Estimated by a model fitted to DFT

Within ML-predicted r2SCAN+rVV10, cubic ScPd₃(100) on body-centered cubic Ta(111) is found to have a work of separation per unit area of 4.12 J/m².

tetragonal TaO₂(110) on cubic ZrRu(100) was studied in ML-predicted r2SCAN+rVV10, where its work of separation per unit area equals 2.89 J/m².

hexagonal Sr(101̄1) on body-centered cubic Nb(110) was studied in ML-predicted r2SCAN+rVV10, where its work of separation per unit area equals 1.67 J/m².

hexagonal Ho(0001) on trigonal HfTe₂(0001) was studied in ML-predicted r2SCAN+rVV10, where its work of separation per unit area equals 1.58 J/m².

FeSi-type PdGa(110) on trirutile-type Bi₂MgO₆(110) was studied in ML-predicted r2SCAN+rVV10 (remark: this method failed a lab check: work of separation), where its work of separation per unit area equals 4.28 J/m².

Within ML-predicted r2SCAN+rVV10, tetragonal FePt(001) on NaCl-type HgPo(100) is found to have a work of separation per unit area of 2.85 J/m².

Within ML-predicted r2SCAN+rVV10, hexagonal TiB₂(0001) on face-centered cubic Al(100) is found to have a work of separation per unit area of 4.23 J/m².

hexagonal PtSn(101̄0) on orthorhombic CuTe(001) was studied in ML-predicted r2SCAN+rVV10, where its work of separation per unit area equals 0.49 J/m².